triclinic Sr9La2Y2Al6W3O33 (space group P1, No. 1), (011) surface plane, from the bulk band edges by ML-DFT-r2SCAN -> E_vac − E_VBM 5.57 eV
Sr2TiF8 (space group C2/m), (20-1) surface, from the bulk band edges by ML-DFT-r2SCAN -> E_vac − E_VBM 9.32 eV
rhombohedral Rb3(CO3)F (space group R-3c, No. 167), (11-20) surface plane, from the bulk band edges by ML-DFT-HSE06 -> E_vac − E_VBM 4.28 eV
CdZnSe2 (space group Cm), (010) surface, from the bulk band edges by ML-r2SCAN+rVV10 -> E_vac − E_VBM 5.88 eV
trigonal Cd2H3I (space group P-3m1, No. 164), (10-11) surface plane, from the bulk band edges by ML-DFT-r2SCAN -> E_vac − E_VBM 5.81 eV
orthorhombic KLi2FeO3 (space group Pnma, No. 62), (010) surface plane, from the bulk band edges by ML-r2SCAN+U -> E_vac − E_VBM 4.59 eV
orthorhombic Sr3Ga4O9 (space group Cmm2, No. 35), (001) surface plane, from the bulk band edges by ML-DFT-r2SCAN -> E_vac − E_VBM 6.07 eV
orthorhombic strontium dialuminate (space group Pmn2_1, No. 31), (010) surface plane, from the bulk band edges by ML-DFT-HSE06 -> E_vac − E_VBM 8.06 eV
tetragonal K2TlZnI5Cl4 (space group P4/nmm, No. 129), (001) surface plane, from the bulk band edges by ML-DFT-HSE06 -> E_vac − E_VBM 6.53 eV
SrO3 (space group P-421m), (100) surface, from the bulk band edges by ML-DFT-r2SCAN -> E_vac − E_VBM 5.21 eV
trigonal PdThTe2 (space group P3m1, No. 156), (0001) surface plane, from the bulk band edges by ML-DFT-HSE06 -> E_vac − E_VBM 5.60 eV
orthorhombic Hf2ZrO3N2 (space group Cmcm, No. 63), (001) surface plane, from the bulk band edges by ML-DFT-r2SCAN -> E_vac − E_VBM 5.20 eV
tetragonal Cs3PtH5 (space group P4/mbm, No. 127), (221) surface plane, from the bulk band edges by ML-DFT-HSE06 -> E_vac − E_VBM 3.95 eV
tetragonal Zn3CoSe4 (space group I-42m, No. 121), (110) surface plane, from the bulk band edges by ML-DFT-r2SCAN -> E_vac − E_VBM 5.81 eV
cubic manganese(II) fluoride (space group Fm-3m, No. 225), (331) surface plane, from the bulk band edges by ML-DFT-r2SCAN -> E_vac − E_VBM 6.36 eV
TaO(PO4) (space group Aea2), (110) surface, from the bulk band edges by ML-DFT-r2SCAN -> E_vac − E_VBM 9.65 eV